Estimates for ideal, clean interfaces

At the ML-estimated r²SCAN+rVV10 level, LiO (0001) on a CaGa4O7 (100) substrate shows a W_sep of 1.26 J/m^2.

At the ML-estimated r²SCAN+rVV10 level, Al (110) on a RhSi (110) substrate shows a W_sep of 2.38 J/m^2.